Machine-learning estimates, not calculations

* P2$_{1}$3 CoSi(110)/Pm$\bar{3}$m RbCaF$_{3}$(110) interface: estimated r²SCAN+rVV10 (remark: this method failed a lab check: work of separation) ideal work of separation 0.91 J/m^2
* P6$_{3}$/mmc Ti(10$\bar{1}$1)/4H SiC(0001)A interface: estimated r²SCAN+rVV10 (remark: this method failed a lab check: work of separation) ideal work of separation 6.72 J/m^2
* P6$_{3}$/mmc C(0001)/P6/mmm YCu$_{5}$(10$\bar{1}$0) interface: estimated r²SCAN+rVV10 ideal work of separation 1.05 J/m^2
* P6/mmm YbSi2(10-11) on P63/mmc Tm(10-11): estimated r²SCAN+rVV10 ideal work of separation 2.47 J/m^2